Estimated by a model fitted to DFT

monoclinic HfO2 (space group P21/c), N on O's site next to Sn on Hf's site by ML-estimated HSE06 => pair binding energy (energy cost of separating the pair) for N_O^{-1} + Sn_Hf^{-2} → (N_O-Sn_Hf)^{-3} -0.6 eV
hexagonal lanthanum oxide (space group P-3m1), Sc substituting for La complexed with Hf substituting for La by ML-HSE06 => pair binding energy (energy cost of separating the pair) for Hf_La^{+1} + Sc_La^{+1} → (Hf_La-Sc_La)^{+2} 0.2 eV
beta-gallium oxide, Co interstitial defect complexed with S substituting for O by ML-estimated HSE06 => pair binding energy (energy cost of separating the pair) for n-type limit, E_F = E_c -0.05 eV
zinc-blende indium phosphide (space group F-43m), H interstitial defect complexed with a Be interstitial defect by surrogate HSE06 => pair binding energy (energy cost of separating the pair) for Be_i^{+2} + H_i^{+1} → (Be_i-H_i)^{+3} -0.54 eV
cubic gallium arsenide, Ni interstitial defect complexed with In substituting for Ga by surrogate HSE06 => pair binding energy (energy cost of separating the pair) for neutral pair from neutral constituents 0.08 eV
tetragonal strontium titanate, Sr vacancy complexed with C substituting for Ti by surrogate HSE06 => pair binding energy (energy cost of separating the pair) for C_Ti^{0} + V_Sr^{0} → (C_Ti-V_Sr)^{0} 0.53 eV
α-gallium nitride, Cl interstitial defect complexed with a C interstitial defect by surrogate HSE06 => pair binding energy (energy cost of separating the pair) for C_i^{0} + Cl_i^{+1} → (C_i-Cl_i)^{+1} 1.55 eV
4H-silicon carbide, Fe interstitial defect complexed with F substituting for C by ML-estimated HSE06 => pair binding energy (energy cost of separating the pair) for F_C^{0} + Fe_i^{0} → (F_C-Fe_i)^{0} 1.96 eV
alpha-alumina, Cr interstitial defect complexed with S substituting for O by ML-estimated HSE06 => pair binding energy (energy cost of separating the pair) for S_O^{+2} + Cr_i^{+3} → (S_O-Cr_i)^{+5} -1.36 eV
α-quartz germanium dioxide (space group P3121), Ta substituting for Ge complexed with N substituting for O by surrogate HSE06 => pair binding energy (energy cost of separating the pair) for neutral pair from neutral constituents 2.85 eV
tungstenite (tungsten disulfide) (space group P63/mmc), Y substituting for W complexed with Ta substituting for W by estimated HSE06 => pair binding energy (energy cost of separating the pair) for Ta_W^{-1} + Y_W^{-1} → (Ta_W-Y_W)^{-2} -0.55 eV
diamond cubic silicon (space group Fd-3m), vanadium interstitial defect complexed with a substitutional P atom by ML-predicted HSE06 => pair binding energy (energy cost of separating the pair) for neutral pair from neutral constituents 0.51 eV